Estimated by a model fitted to DFT

| formula | case | theory | fixed-charge binding energy for Be_C(0) + Li_i(+1) → Be_C–Li_i(+1) [eV] |
|---|---|---|---|
| cubic diamond (C) | Be on C's site next to interstitial Li | estimated HSE06 | 2.17 |